Pt2MoCr intermetallic (space group P4/mmm) | ML-r2SCAN | predicted band gap: 0.00 eV
Sr6Ca3Mn14O34 (strontium calcium manganese oxide) (space group P-1) | ML-r2SCAN+U+rVV10 | bulk elastic modulus: 127 GPa
TaRh3 intermetallic (space group Pm-3m), (Rh_Ta + Ta_Rh) defect complex, charge: 0 | ML-r2SCAN | defect formation energy E_form of a closely spaced antisite pair: 3.22 eV
copper(II) phosphide (space group C2/m) | ML-r2SCAN+rVV10 | heat of formation: -0.03 eV per atom
Lu2Mn3O9 (lutetium manganese oxide) (space group P2/m), (110)-oriented surface | ML-r2SCAN | γ_surf: 1.53 J m-2
PrAcAl2O6 (praseodymium actinium aluminum oxide) (space group Pmn21) | ML-r2SCAN | static dielectric constant ε0: 23.3
CoSn2 deposited on Si (001) | ML-r2SCAN | γ_int: 0.68 J m-2
Sc3AuAl intermetallic (space group Cmcm) | ML-r2SCAN | heat of formation: -0.54 eV per atom